Estimates for ideal, clean interfaces

Task: estimate the surrogate r2SCAN+rVV10 result for tetragonal MnIr(110)/orthorhombic NaMgF3(101) (remark: this method failed a lab check: work of separation).
Answer: separation work 0.85 J/m²

Task: estimate the surrogate r2SCAN+rVV10 result for I4/mmm Ba4Sb2O(001) on Cmcm Gd3NbO7(100).
Answer: separation work 1.3 J/m²

Task: estimate the surrogate r2SCAN+rVV10 result for rhombohedral Bi2Te2S(0001)/cubic Mg2Sn(111).
Answer: separation work 0.49 J/m²

Task: estimate the surrogate r2SCAN+rVV10 result for cubic Co(111)/cubic RuSi(100) (remark: this method failed a lab check: work of separation).
Answer: separation work 3.8 J/m²